ML estimates for known or invented materials.

Task: estimate the ML-r²SCAN result for Be3Ag2Ga (P4/mmm).
Answer: interband part of Im ε(ω) at a photon energy of 1.5 eV 22

Task: estimate the ML-r²SCAN result for V9S4O3 (P63/mmc).
Answer: interband part of Im ε(ω) at a photon energy of 1.5 eV 27

Q: What does ML-r²SCAN give for YPd4As2 (P42/mnm)?
A: The interband part of Im ε(ω) at a photon energy of 1.5 eV is 22.

Task: estimate the ML-r²SCAN result for BaGaRh4Zr2 (P4/mmm).
Answer: interband part of Im ε(ω) at a photon energy of 1.5 eV 20

Q: What does ML-r²SCAN give for Ca6Y6In2Si9 (R3)?
A: The interband part of Im ε(ω) at a photon energy of 1.5 eV is 18.

Task: estimate the ML-r²SCAN result for V4Mo5Ir (P4/mmm).
Answer: interband part of Im ε(ω) at a photon energy of 1.5 eV 40

Task: estimate the ML-r²SCAN result for MgCuPt (Pnma).
Answer: interband part of Im ε(ω) at a photon energy of 1.5 eV 22

Task: estimate the ML-r²SCAN result for Mn8In (I4/mmm).
Answer: interband part of Im ε(ω) at a photon energy of 1.5 eV 19